Machine-learning estimates for known or invented materials (not first-principles results).

Crystal	Space group	Case	Method	Remark	Result
Mg3Zn3Se2O4	P-1, no. 2	-	ML-r2SCAN and r2SCAN+rVV10	-	high-frequency dielectric constant 4.41
MgAs2Se4(201) surface	C2/m, no. 12	from the bulk band edges	ML-HSE06 hybrid DFT	-	VBM depth below vacuum 5.49 eV
Sr8Sb5Se	I-4, no. 82	-	ML-r2SCAN+rVV10	-	enthalpy of formation -1.39 eV per atom
Ag(110) grown on AlAs(100)	-	-	ML-r2SCAN+rVV10	this method failed a lab check	work of separation 1.45 J m-2
Sr3Ag3Ga8	Immm	-	ML-r2SCAN meta-GGA	-	intraband plasma frequency 3.70 eV
Cu(111) on top of IrSb3(110)	-	-	ML-r2SCAN+rVV10 with HSE06 band edges	this method failed a lab check	n-type Schottky barrier height 0.77 eV
SrHCl(001) grown on Na2O(110)	-	-	ML-r2SCAN+rVV10	this method failed a lab check	work of separation 0.41 J m-2
HfSb2Te3Pd3Au3O25	C2/c, no. 15	-	ML-PBEsol+U	without LO-TO splitting	highest optical phonon frequency at Γ 744 cm⁻¹
Ba2GaSn3(111) surface	Cm, no. 8	-	ML-r2SCAN meta-GGA	-	surface energy 0.47 J m-2
Sm2ErTa2W4C8(01-11) surface	P3m1, no. 156	-	ML-RPBE	-	RPBE adsorption energy of N -1.35 eV
Cs2TiAu2Se5	P1, no. 1	-	ML-r2SCAN meta-GGA	-	enthalpy of formation -0.92 eV per atom
BaMgAsF	P4/nmm	(102) surface, from the bulk band edges	ML-r2SCAN meta-GGA	-	VBM depth below vacuum 3.89 eV